Machine-learning estimates, not calculations

When Pmmn Cu3Al(021) on Pm-3m FeRh(110) is calculated with ML-predicted r2SCAN+rVV10, the work of separation is 3.44 J/m².
When a film of Hf₃Al₃C₅(0001) on LaBO₃(011) is calculated with ML-predicted r2SCAN+rVV10 (remark: this method failed a lab check: work of separation), the work of separation is 1.32 J/m².